Properties predicted by machine learning (not calculations)

We ran ML-DFT (r2SCAN) on a neutral N vacancy in ScZrN2 in P-6m2 (N-rich) and found that its formation enthalpy is 3.95 eV. We ran ML-r2SCAN+rVV10 on Rb2LaAlBr8 in P4332 and found that its me* is 16.1 m0. We ran ML-DFT (r2SCAN) on the Co4MnRh3 (01-12) surface in R-3m, rhombohedral and found that its work function Φ is 4.52 eV. We ran ML-DFT (r2SCAN) on crystalline IrPt on amorphous HfO2 with 2 O/nm² between them (remark: a learned potential made the glass) and found that its work of separation W_sep without relaxation is 1.78 J m⁻². We ran ML-hybrid DFT (HSE06) on Rb2MgVGaCl12 in P312 and found that its estimated energy gap is 1.89 eV. We ran ML-DFT (r2SCAN) on LaRhInSn2 in P4/nmm and found that its shear modulus G is 31.9 GPa. When amorphous SiO2/HfO2 with an oxide layer of 50% Mo and 50% La is calculated with ML-DFT (r2SCAN) (remark: a learned potential made the glass; this method failed a lab check; the HfO2 is largely crystalline), the threshold voltage shift is -0.439 V. When Pb3Bi on an a-SiO2 substrate is calculated with ML-DFT (r2SCAN) (remark: a learned potential made the glass), the work of separation W_sep without relaxation is 0.04 J m⁻².